Formula & Symmetry & Functional & Cohesive energy Ec [eV atom⁻¹] \\
\hline
triclinic Ti3MgLa2Ca2O12 & P1 & ML-r2SCAN+rVV10 & 6.74 \\
hexagonal W2SO3 & P-6m2 & ML-r2SCAN+rVV10 & 6.50 \\
orthorhombic Re16Ir9Ba2 & Immm & ML-DFT-r2SCAN & 7.19 \\
Be2Zn3O5 & P-31m & ML-DFT-r2SCAN & 4.66 \\
YGaTe3 & Pnma & ML-r2SCAN+rVV10 & 3.93 \\
GdNi3B2 & P6/mmm & ML-r2SCAN+rVV10 & 5.75 \\
trigonal NbTa3La8O12 & P-3 & ML-DFT-r2SCAN & 6.91 \\
Y3Se4 & I4/mmm & ML-r2SCAN+rVV10 & 5.54 \\
BaCdRuO5 & C2/c & ML-DFT-r2SCAN & 4.53 \\
orthorhombic RhBi4FeBa10 & Immm & ML-r2SCAN+rVV10 & 3.37 \\
tetragonal Pt3PdInGe & I4mm & ML-DFT-r2SCAN & 5.06 \\
orthorhombic MoAl6Sb5 & Amm2 & ML-DFT-r2SCAN & 3.40 \\
cubic ZrTaCu6Se8 & F-43m & ML-DFT-r2SCAN & 4.18 \\
tetragonal Sc7Hf7C3N11 & P4/nmm & ML-DFT-r2SCAN & 7.22 \\
triclinic TlHfSr2CsBr10 & P-1 & ML-r2SCAN+rVV10 & 3.80 \\
Ba3CdCuSc2As2O5 & I-4m2 & ML-DFT-r2SCAN & 5.23 \\